| compound | space group | system | method | remark | result |
|---|---|---|---|---|---|
| rhombohedral Ca2O(PbN2) | R-3m | vacant oxygen site, at the chemical potential limit most favorable to the defect | ML-r2SCAN with HSE06 band edges | further charges may be stable | defect formation enthalpy with the Fermi energy at midgap 1.19 eV |
| monoclinic Gd2Si2O7 | C2/m | nitrogen substitutional on oxygen | ML-HSE06 | further charges may be stable | trap level Et − Ev (0/−) 2.63 eV |
| monoclinic Cu3Ga3O4S2 | C2 | - | ML-r2SCAN+rVV10 | - | enthalpy of formation -1.18 eV per atom |
| tetragonal Mg6RhAg | I4/mmm | - | ML-r2SCAN | - | unscreened plasma frequency 5.98 eV |
| bilayer GaBr3 | - | - | ML-r2SCAN+rVV10 | this method failed a lab check | interfacial work of separation 0.170 J m⁻² |
| monoclinic MgBe(SO4)2 | C2/m | - | ML-r2SCAN | - | predicted energy band gap 6.84 eV |
| rhombohedral AgNbO3 | R-3c | - | ML-r2SCAN | - | bulk modulus 186 GPa |
| hexagonal Y2Tc3Ga | P6_3/mmc | (11-24)-oriented surface | an ML model of the study of adsorption in HSE06 (starting from r2SCAN's structures) | - | DFT-HSE06 adsorption energy of atomic fluorine -2.15 eV |
| Si0.61La0.23Zr0.16O1.063N0.548 glass | - | - | ML-r2SCAN+rVV10 | a learned potential made the glass | Young's modulus 108 GPa |
| HfAg2TeAs2O9 | R3 | - | ML-r2SCAN | - | hole effective mass 4.6 mₑ |
| amorphous Ni42Fe35B23 | - | - | ML-r2SCAN | a learned potential made the glass | density 7.83 g/cc |
| La5InAl5 | P-6m2 | - | ML-r2SCAN | - | unscreened plasma frequency 2.08 eV |
| rhombohedral Ca13InBi2IrPd2 | R3m | - | ML-r2SCAN | - | unscreened plasma frequency 1.57 eV |
| interface between Pd(111) and IrO2(101) | - | - | ML-r2SCAN+rVV10 | this method failed a lab check | ideal work of separation (W_sep) 2.38 J m⁻² |
| crystalline HfTaC2/a-ZrO2 | - | - | ML-r2SCAN | a learned potential made the glass | work of separation with slabs frozen at the interface geometry 2.17 J m⁻² |
| orthorhombic Zr2CoSi | Pmc2_1 | - | ML-r2SCAN | - | rigidity modulus 66 GPa |
| orthorhombic CuZn2BS4 | Pmn2_1 | (010)-oriented surface | ML-r2SCAN | - | valence band maximum below the vacuum level 5.55 eV |
| trigonal InGeP | P3m1 | (11-20)-oriented surface | ML-r2SCAN+rVV10 | - | valence band maximum below the vacuum level 4.88 eV |
| Al3Zr/a-ZrO2 | - | - | ML-r2SCAN | a learned potential made the glass; this method failed a lab check | Φm,eff 3.69 eV |
| monoclinic In2Si | C2/m | - | ML-r2SCAN, quasi-harmonic to first order | - | average linear CTE at 300 K (r2SCAN) 15.1 10⁻⁶/K |
| RhSb/Si(110) interface, with N segregated at the interface | - | - | ML-r2SCAN | - | areal energy density of the interface -0.15 J m⁻² |
| RaHf(BO3)2 | R-3c | - | ML-r2SCAN | - | αV/3 at 300 K 4.7 10⁻⁶/K |
| cubic Na3GaCuH7 | Pa-3 | - | ML-r2SCAN | - | κL (avg., isotopically pure, 300 K, r2SCAN-BTE) 1.19 W/mK |
| Nb32Si25Te26S17 glass | - | - | ML-r2SCAN+rVV10 | a learned potential made the glass | density 5.08 g/cc |